Machine-learning estimates, not calculations

tetragonal AgAlSe$_2$(101) covered by hexagonal ZrB$_2$(10-11) / ML-predicted r2SCAN+rVV10 (remark: this method failed a lab check: work of separation) / work of separation W$_{sep}$: 1.46 J/m2
film of Sb(0001) on thortveitite-type Sc$_2$Si$_2$O$_7$(110) / ML-predicted r2SCAN+rVV10 (remark: this method failed a lab check: a work of adhesion's change between two substrates) / work of separation W$_{sep}$: 0.29 J/m2